Neural-network predictions for materials that may not exist (not first-principles results)

1. Ca4La3Ni3Ge4Ir (P-62m): ML-r²SCAN bulk modulus 65 GPa
2. tetragonal ZrO$_2$ (P4$_2$/nmc), (101)-oriented surface, from the bulk band edges: ML-HSE06 ionization potential 8.17 eV